Estimates for ideal, clean interfaces

ZrB₁₂(100) grown on Ti₂GaC(0001) by surrogate r2SCAN+rVV10 -> work per unit area to separate the interface into two free surfaces 5.07 J m⁻²
FeSn(0001) grown on MgAg(110) by surrogate r2SCAN+rVV10 -> work per unit area to separate the interface into two free surfaces 2.36 J m⁻²
hexagonal C(0001) grown on LuN(100) by surrogate r2SCAN+rVV10 (remark: this method failed a lab check: work of separation) -> work per unit area to separate the interface into two free surfaces 0.47 J m⁻²
HfB₁₂(100) grown on SrCO₃(101) by surrogate r2SCAN+rVV10 (remark: this method failed a lab check: work of separation) -> work per unit area to separate the interface into two free surfaces 1.11 J m⁻²
Cmcm NbB(010) on Fm-3m KF(100) by surrogate r2SCAN+rVV10 (remark: this method failed a lab check: work of separation) -> work per unit area to separate the interface into two free surfaces 0.35 J m⁻²
WSi₂(001) grown on MgS(100) by surrogate r2SCAN+rVV10 (remark: this method failed a lab check: work of separation) -> work per unit area to separate the interface into two free surfaces 0.68 J m⁻²
TaSb₂(10-1) grown on HoTl(100) by surrogate r2SCAN+rVV10 -> work per unit area to separate the interface into two free surfaces 2.43 J m⁻²
Al₃Sc(111)/V-terminated VB₂(0001) by surrogate r2SCAN+rVV10 (remark: this method has passed no lab check, and failed one on pairs that react) -> reversible work per unit area to separate the interface into two free surfaces 4.12 J m⁻²
AlNbO₄(001) grown on NaRhO₂(0001) by surrogate r2SCAN+rVV10 -> work per unit area to separate the interface into two free surfaces 0.71 J m⁻²
Ta₂N(10-10) grown on Zr₃Te(100) by surrogate r2SCAN+rVV10 -> work per unit area to separate the interface into two free surfaces 3.65 J m⁻²
P-6m2 LiPd(10-11) on Pnma YScO3(110) by surrogate r2SCAN+rVV10 (remark: this method failed a lab check: work of separation) -> work per unit area to separate the interface into two free surfaces 1.76 J m⁻²
Al(111) grown on TaGe₂(10-11) by surrogate r2SCAN+rVV10 -> work per unit area to separate the interface into two free surfaces 2.22 J m⁻²
ZrSi₂(021) grown on Os(0001) by surrogate r2SCAN+rVV10 -> work per unit area to separate the interface into two free surfaces 4.47 J m⁻²
BaCeO₃(010) grown on CaBr₂(010) by surrogate r2SCAN+rVV10 -> work per unit area to separate the interface into two free surfaces 0.61 J m⁻²
Fm-3m ScB12(111) on Pmc21 AlGaN2(010) [wurtzite (10-10)] by surrogate r2SCAN+rVV10 (remark: this method failed a lab check: work of separation) -> work per unit area to separate the interface into two free surfaces 3 J m⁻²
Fm-3m RbI(110) on P2/c ScTaO4(110) by surrogate r2SCAN+rVV10 -> work per unit area to separate the interface into two free surfaces 0.59 J m⁻²
AgMg(110)/Sr-terminated SrSnO₃(010) by surrogate r2SCAN+rVV10 (remark: this method failed a lab check: a work of adhesion's change between two substrates) -> reversible work per unit area to separate the interface into two free surfaces 1.04 J m⁻²
ScGe(001) grown on Y₂Si₂O₇(110) by surrogate r2SCAN+rVV10 (remark: this method failed a lab check: work of separation) -> work per unit area to separate the interface into two free surfaces 1.2 J m⁻²
AlF₃(01-12) grown on Rb₂O(110) by surrogate r2SCAN+rVV10 -> work per unit area to separate the interface into two free surfaces 0.51 J m⁻²
In(110) grown on KLaO₂(10-14) by surrogate r2SCAN+rVV10 (remark: this method failed a lab check: work of separation) -> work per unit area to separate the interface into two free surfaces 0.6 J m⁻²
NbC(100) grown on Si₂N₂O(110) by surrogate r2SCAN+rVV10 (remark: this method failed a lab check: work of separation) -> work per unit area to separate the interface into two free surfaces 1.33 J m⁻²
Im-3m V(110) on Pm-3m TiRe(110) by surrogate r2SCAN+rVV10 -> work per unit area to separate the interface into two free surfaces 5.67 J m⁻²
FePt(001) grown on SrTiO₃(110) by surrogate r2SCAN+rVV10 (remark: this method failed a lab check: work of separation) -> work per unit area to separate the interface into two free surfaces 1.65 J m⁻²
P-4m2 Si3Ge(112) [diamond structure (110)] on Fm-3m Mg2Ge(110) by surrogate r2SCAN+rVV10 -> work per unit area to separate the interface into two free surfaces 1.79 J m⁻²